# Estimates from a network trained on simulations (not simulated directly)

a-Ga$_{2}$O$_{3}$-Y$_{2}$O$_{3}$-Ta$_{2}$O$_{5}$ (molar ratio 68:21:11) was studied in ML-DFT-HSE06 (remark: a learned potential made the glass), where its predicted band gap (tail states included) equals 4.57 eV.
a-S$_{33}$As$_{23}$Ge$_{21}$Si$_{16}$Se$_{7}$ was studied in ML-r²SCAN+D3 (remark: a learned potential made the glass), where its predicted band gap excluding tail states equals 1.69 eV.
Within ML-DFT-HSE06, amorphous Ge33Ga11Te36Se20 (remark: a learned potential made the glass) is found to have a predicted band gap excluding tail states of 1.51 eV.
Within ML-DFT-HSE06, amorphous Si-Y-O-N (cation ratio Si:Y = 65:35, N/(N+O) = 0.28) (remark: a learned potential made the glass) is found to have a predicted band gap (tail states included) of 4.59 eV.
amorphous Si71La29 oxynitride with 18% N was studied in ML-DFT-r2SCAN (remark: a learned potential made the glass), where its predicted band gap (tail states included) equals 3.59 eV.
Within ML-DFT-HSE06, amorphous Sr44Si43Ta13 oxynitride with 17% N (remark: a learned potential made the glass) is found to have a predicted band gap (tail states included) of 4.30 eV.
Within ML-DFT-HSE06, a-Se$_{61}$Ge$_{24}$As$_{15}$ (remark: a learned potential made the glass) is found to have a predicted band gap excluding tail states of 2.21 eV.
Within ML-DFT-r2SCAN, a-SiO$_{2}$-La$_{2}$O$_{3}$-Al$_{2}$O$_{3}$ (molar ratio 76.5:12.3:11.1) (remark: a learned potential made the glass) is found to have a predicted band gap (tail states included) of 4.41 eV.
Within ML-r²SCAN+D3, a-S$_{45}$Ga$_{23}$Se$_{21}$Sb$_{11}$ (remark: a learned potential made the glass) is found to have a predicted band gap excluding tail states of 1.67 eV.
a-Se$_{42}$Ge$_{29}$As$_{15}$Si$_{14}$ was studied in ML-r²SCAN+D3 (remark: a learned potential made the glass), where its predicted band gap excluding tail states equals 1.49 eV.
amorphous Y51Si42La7 oxynitride with 9% N was studied in ML-DFT-r2SCAN (remark: a learned potential made the glass), where its predicted band gap (tail states included) equals 3.92 eV.
Within ML-DFT-r2SCAN, a-Ge$_{0.36}$Mg$_{0.36}$Ta$_{0.28}$O$_{1.23}$N$_{0.37}$ (remark: a learned potential made the glass) is found to have a predicted band gap (tail states included) of 2.99 eV.